# A fitted model's guesses

crystal & theory & n-SBH [eV] \\
\hline
Mg(0001) on Ta2O5(110) (B-type pentoxide structure) & ML-r2SCAN+rVV10 with HSE06 band edges & 0.7 \\
Al (111)/Ta3N5 (110) stack & ML-r2SCAN+rVV10 with HSE06 band edges & 0.2 \\
Ir (001)/ZnWO4 (010) stack & ML-r2SCAN+rVV10 with HSE06 band edges & 0.9 \\
Ba (110)/Li2SiO3 (100) stack & ML-r2SCAN+rVV10 with HSE06 band edges & 1.2 \\
Sb (0001)/KCl (110) stack & ML-r2SCAN+rVV10 with HSE06 band edges & 3.5 \\
TiAl (101)/rutile-structured GeO2 (101) stack & ML-r2SCAN+rVV10 with HSE06 band edges & 0.3 \\
Cu3Au (111)/corundum-structured In2O3 (0001) stack & ML-r2SCAN+rVV10 with HSE06 band edges & 0.0 \\
RuAl (110)/LiF (110) stack & ML-r2SCAN+rVV10 with HSE06 band edges & 5.7 \\
Ni(111) on SnO(001) (litharge structure) & ML-r2SCAN+rVV10 with HSE06 band edges & -0.2 \\
Sc (0001)/LaInO3 (010) stack & ML-r2SCAN+rVV10 with HSE06 band edges & 0.8 \\
In (101)/YAlO3 (100) stack & ML-r2SCAN+rVV10 with HSE06 band edges & 2.9 \\
Os (0001)/Ta2O5 (111) stack & ML-r2SCAN+rVV10 with HSE06 band edges & 1.4 \\
TiN(001) on CaMoO4(001) (scheelite structure) & ML-r2SCAN+rVV10 with HSE06 band edges & 0.3 \\
CuAu (101)/Cu2O (111) stack & ML-r2SCAN+rVV10 with HSE06 band edges & 1.1 \\
V (110)/YAlO3 (010) stack & ML-r2SCAN+rVV10 with HSE06 band edges & 3.3 \\
Re (0001)/4H-structured SiC (11−20) stack & ML-r2SCAN+rVV10 with HSE06 band edges & 1.5 \\